A machine-learned model estimated all of the following values to approximate the stated functional; they are not calculations or measurements. Some random noise has been added.

For the interface segregation energy for one Se atom in place of a host Si atom at the interface between TiSi and SiGe(110) (remark: an idealized interface), the estimated r2SCAN value is -2.7 eV.
The bulk-to-interface segregation energy for a substitutional B atom located at the Si(110)/CoSi boundary (remark: an idealized interface), according to estimated r2SCAN, is -0.8 eV.
System: interstitial O at the Si(110) face beneath a layer of Mo3Ga (remark: an idealized interface); functional: estimated r2SCAN; best-site segregation energy (interface minus semiconductor interior): -0.3 eV.
If estimated r2SCAN is used for the W interstitial in the interfacial region of Pt (fcc)/Si(110) (remark: an idealized interface), the resulting interfacial segregation energy is about -1.86 eV.
Note on an extra S atom between lattice sites sitting between the ZrSi2 (C49) film and the Ge(110) surface (remark: an idealized interface): segregation energy (energy change on moving the dopant from inside the semiconductor to its most stable interface site) with estimated r2SCAN is -3.82 eV.
For the best-site segregation energy of interstitial Ni placed at the ScIn3 (relaxed from COD 1539387)-on-Si(001) interface (remark: an idealized interface), estimated r2SCAN yields -1.6 eV.
